Machine-learning estimates, not calculations

Task: estimate the ML-HSE06 result for the strontium–iron complex (SrHf–FeHf) in hafnia (#29).
Answer: complex binding energy (energy cost of separating the pair) for neutral defects 0.83 eV